Estimates from a network trained on simulations for materials that may not exist

Zr2Zn [I4/mmm], (001) surface
functional: ML-RPBE
RPBE adsorption energy of CH3: 0.26 eV

CdGa2S4 [I-4], (100) surface, from the bulk band edges
functional: ML-r2SCAN+rVV10
E_vac − E_VBM: 7.44 eV

CaY7Ni4As [P4/nmm], (112) surface
functional: ML-r2SCAN+rVV10
surface energy σ: 1.15 J m⁻²

Bi2Se3 monolayer/Co(10-10) interface
functional: ML-r2SCAN+rVV10
rigid work of separation: 3.24 J m⁻²

Y2MgS4 [Cmc2_1], In atom occupying an Y lattice site
functional: ML-r2SCAN+rVV10 with HSE06 band edges
remark: further charges may be stable
(0/+) level relative to the valence band maximum: 0.28 eV

WSe2 monolayer with an a-Sr0.7Si0.3O1.3 overlayer
functional: ML-r2SCAN with hybrid band edges
remark: a learned potential made the glass; this method failed a lab check
electron injection barrier: 2.96 eV

CuBS2(110)/BaSnF6(11-20) stack
functional: ML-r2SCAN+rVV10
remark: this method failed a lab check
ideal work of separation (W_sep): 0.29 J m⁻²

ordered Cd0.6Zn0.4Te0.2Se0.8 [C2]
functional: ML-r2SCAN+rVV10
shear elastic modulus: 18.7 GPa